Calculated results with some random noise added

rutile tin dioxide (space group P42/mnm), diffusion of interstitial P, charge state +3; approximate hybrid DFT (HSE06) (remark: At the lowest form or the saddle a carrier is only weakly bound, and spreads over much of the supercell); E_mig along [0 0 1]: 1.51 eV
baddeleyite-type hafnium oxide, complex formed by an O monovacancy and Lu incorporated on the Hf sublattice (V_O–Lu_Hf); approximate hybrid DFT (HSE06); complex binding energy (neutral pair from neutral constituents, energy cost of separating the pair): 3.78 eV